Machine-learning estimates, not calculations

At the ML-estimated r2SCAN level, the interstitial Fe atom in charge state +1 in ZnTe (space group F-43m) (zinc-blende) shows a migration barrier of 0.4 eV.